Estimated by a model fitted to DFT

Q: What does surrogate HSE06 give for K on Hf's site next to Si on Hf's site in monoclinic HfO2 (P21/c)?
A: The E_b for Fermi energy at the conduction band edge (positive if bound) is -0.26 eV.

Task: estimate the surrogate HSE06 result for Ge on B's site next to a vacancy of N in h-BN (P63/mmc) (remark: shallow levels aren't counted).
Answer: (0/-1) defect level above the top of the valence band 4.26 eV